Estimated by a model fitted to DFT

When a nearest-neighbor pair of Pd in place of one Si atom and Au substituting for Si in diamond cubic Si is calculated with ML-estimated HSE06, the binding energy (attraction positive) for Au_Si(-1) + Pd_Si(0) → Au_Si–Pd_Si(-1) is 1.59 eV.